Surrogate-model predictions for real and hypothetical materials:

When amorphous (BaO)0.778(Al2O3)0.111(SrO)0.111 is calculated with ML-r2SCAN+rVV10 (remark: a learned potential made the glass), the density is 5.16 g/cm³. When amorphous Si74B26 oxynitride with 31% N is calculated with ML-r2SCAN+rVV10 (remark: a learned potential made the glass), the density is 2.34 g/cm³. When amorphous (Ta2O5)0.77(Sc2O3)0.23 is calculated with ML-r2SCAN+rVV10 (remark: a learned potential made the glass), the density is 7.09 g/cm³. We ran ML-r2SCAN+rVV10 on amorphous Ge41Te11Se48 (remark: a learned potential made the glass) and found that its density is 4.68 g/cm³. We ran ML-r2SCAN+rVV10 on amorphous Si0.58Y0.23Mg0.19O0.678N0.678 (remark: a learned potential made the glass) and found that its density is 3.54 g/cm³. When amorphous (GeO2)0.458(ZnO)0.425(Ga2O3)0.117 is calculated with ML-r2SCAN+rVV10 (remark: a learned potential made the glass), the density is 4.90 g/cm³. When amorphous Zn43Ge30Si23Sb4 oxide is calculated with ML-r2SCAN+rVV10 (remark: a learned potential made the glass), the density is 4.31 g/cm³. When amorphous (Al2O3)0.333(SiO2)0.413(B2O3)0.143(P2O5)0.111 is calculated with ML-r2SCAN+rVV10 (remark: a learned potential made the glass), the density is 2.41 g/cm³. We ran ML-r2SCAN+rVV10 on amorphous (GeO2)0.35(ZnO)0.27(SnO2)0.25(SiO2)0.13 (remark: a learned potential made the glass) and found that its density is 4.92 g/cm³. When amorphous Ge15As8Se69In8 is calculated with ML-r2SCAN+rVV10 (remark: a learned potential made the glass), the density is 4.48 g/cm³. We ran ML-r2SCAN+rVV10 on amorphous Zn20As17Te48Se15 (remark: a learned potential made the glass) and found that its density is 5.24 g/cm³. When Mg71Ca29 glass is calculated with ML-r2SCAN (remark: a learned potential made the glass), the density is 2.05 g/cm³. We ran ML-r2SCAN on amorphous Fe57B31Ta12 (remark: a learned potential made the glass) and found that its density is 9.05 g/cm³. When amorphous (SnO2)0.684(HfO2)0.173(MgO)0.122(In2O3)0.02 is calculated with ML-r2SCAN+rVV10 (remark: a learned potential made the glass), the density is 6.83 g/cm³. We ran ML-r2SCAN+rVV10 on Sn71Mg29 glass (remark: a learned potential made the glass) and found that its density is 5.35 g/cm³. We ran ML-r2SCAN+rVV10 on amorphous Pb0.53Al0.47O1.145N0.06 (remark: a learned potential made the glass) and found that its density is 6.28 g/cm³. When amorphous (La2O3)0.325(HfO2)0.49(ZrO2)0.185 is calculated with ML-r2SCAN+rVV10 (remark: a learned potential made the glass), the density is 7.23 g/cm³. When amorphous Hf85Al10Nb5 oxide is calculated with ML-r2SCAN+rVV10 (remark: a learned potential made the glass), the density is 8.79 g/cm³. We ran ML-r2SCAN+rVV10 on amorphous (GeO2)0.64(Sc2O3)0.128(ZrO2)0.198(Ta2O5)0.035 (remark: a learned potential made the glass) and found that its density is 4.64 g/cm³. We ran ML-r2SCAN+rVV10 on amorphous (SiO2)0.726(SrO)0.221(Ta2O5)0.053 (remark: a learned potential made the glass) and found that its density is 3.39 g/cm³. We ran ML-r2SCAN+rVV10 on amorphous (P2O5)0.75(La2O3)0.25 (remark: a learned potential made the glass) and found that its density is 3.51 g/cm³. We ran ML-r2SCAN+rVV10 on amorphous (TiO2)0.788(Ta2O5)0.164(Al2O3)0.048 (remark: a learned potential made the glass) and found that its density is 5.17 g/cm³. When amorphous (SiO2)0.83(TeO2)0.17 is calculated with ML-r2SCAN+rVV10 (remark: a learned potential made the glass), the density is 2.85 g/cm³. We ran ML-r2SCAN+rVV10 on amorphous (In2O3)0.734(P2O5)0.101(SiO2)0.165 (remark: a learned potential made the glass) and found that its density is 6.03 g/cm³. We ran ML-r2SCAN+rVV10 on amorphous (PbO)0.925(Ta2O5)0.075 (remark: a learned potential made the glass) and found that its density is 8.16 g/cm³. We ran ML-r2SCAN+rVV10 on amorphous Te68La32 oxide (remark: a learned potential made the glass) and found that its density is 5.60 g/cm³. We ran ML-r2SCAN+rVV10 on amorphous (Ta2O5)0.529(SiO2)0.319(Al2O3)0.151 (remark: a learned potential made the glass) and found that its density is 5.90 g/cm³. When amorphous Ge21Te45Se34 is calculated with ML-r2SCAN+rVV10 (remark: a learned potential made the glass), the density is 4.92 g/cm³. We ran ML-r2SCAN+rVV10 on amorphous (ZnO)0.876(Al2O3)0.081(PbO)0.043 (remark: a learned potential made the glass) and found that its density is 5.30 g/cm³. We ran ML-r2SCAN+rVV10 on amorphous Si0.72B0.15Al0.13O1.111N0.499 (remark: a learned potential made the glass) and found that its density is 2.50 g/cm³. When amorphous (SiO2)0.714(CaO)0.205(Al2O3)0.081 is calculated with ML-r2SCAN+rVV10 (remark: a learned potential made the glass), the density is 2.53 g/cm³. When Fe84Nb5Si11 glass is calculated with ML-r2SCAN (remark: a learned potential made the glass), the density is 7.40 g/cm³.